Estimates only: a machine-learned model predicted what each named method would give, and no value below is a calculation or measurement. Some random noise has been added.

The predicted binding energy of the complex (positive if bound) for neutral defects for Ag on Be's site next to C on O's site in wurtzite BeO (P63mc), using ML-predicted DFT-HSE06, is about 2.56 eV.
Method: ML-predicted DFT-HSE06; property: neutral binding energy (referenced to the two isolated neutral defects, positive if pairing is favoured); structure: the nearest-neighbour configuration of an adsorbed O atom and the P_Se substitutional defect in single-layer MoSe2; value: 2.47 eV.
Next is a defect pair of a Mo-for-Zn substitution and a Pd interstitial in zinc(II) selenide (ZnSe), where ML-predicted DFT-HSE06 puts the complex binding energy (neutral defects, energy released on pairing) at about 1.1 eV.
Next is the S_i–Co_i pair in anatase (titanium dioxide), where ML-predicted DFT-HSE06 puts the E_bind for neutral defects (positive if bound) at 2.4 eV.
The ML-predicted DFT-HSE06 number for the pairing energy (neutral defects, positive if bound) of a complex of oxygen on the nitrogen site and zirconium on the gallium site in alpha-gallium nitride is 0.98 eV.
Density functional theory with ML-predicted DFT-HSE06 puts the binding energy (positive if they attract) (between neutral defects) for a pair made of H at an interstitial site and S-site H (H_i–H_S) in zincblende zinc monosulfide at 3.2 eV.
Result for a nearest-neighbor N_O–S_O pair in wurtzite zinc oxide, ML-predicted DFT-HSE06 level, binding energy of the complex (neutral pair from neutral constituents, isolated defects minus complex): about -0.1 eV.
Evaluating the binding energy for neutral defects (isolated defects minus complex) for a cobalt–fluorine defect pair (Co_W–F_S) in 2H-WS2 with ML-predicted DFT-HSE06 gives about 2.2 eV.
Note that the ML-predicted DFT-HSE06 complex binding energy (neutral pair from neutral constituents, positive = bound) for interstitial Au next to interstitial Ta in zinc-blende GaP (F-43m) is 1.4 eV.
Evaluating the binding energy (separated minus paired, all defects neutral) for P on the Se sublattice and one Ni atom adsorbed on the sheet side by side in single-layer WSe2 with ML-predicted DFT-HSE06 gives 2.7 eV.
The E_bind for neutral pair from neutral constituents (> 0 is attractive) for the Bi(Si)-Zrᵢ associate in 3C-SiC (F-43m), according to ML-predicted DFT-HSE06, is about 0.62 eV.
The value we adopt for the ML-predicted DFT-HSE06 association energy (neutral defects, positive = bound) of the Br_O-Ru_Sc associate in cubic scandium(III) oxide (Ia-3, #206) is 1.0 eV.
Based on ML-predicted DFT-HSE06, the binding energy of the complex for neutral pair from neutral constituents (positive means attraction) for a substitutional vanadium impurity at the B site paired with interstitial Pd in zinc blende boron nitride is estimated at 2.0 eV.
Based on ML-predicted DFT-HSE06, the binding energy for neutral defects (energy cost of separating the pair) for the selenium–bismuth complex (Se$_{\mathrm{O}}$–Bi$_{\mathrm{Ti}}$) in anatase TiO$_2$ is estimated at 0.1 eV.
The pair binding energy (neutral defects, positive = bound) obtained with ML-predicted DFT-HSE06 for the complex formed by interstitial ruthenium and bismuth incorporated on the gallium sublattice in gallium nitride is 0.4 eV.
